These calculated values have been blurred a little, so none is exact

* WS2 (P63/mmc), Ni migration by the interstitial mechanism, bulk 2H, charge 0: approximate HSE06 rate-limiting migration barrier (within the (0 0 1) plane) 1.07 eV
* ZnO, Sn_Zn–V_Zn complex in the 0 charge state, wurtzite: approximate r2SCAN migration barrier (within the (0 0 1) plane) 0.73 eV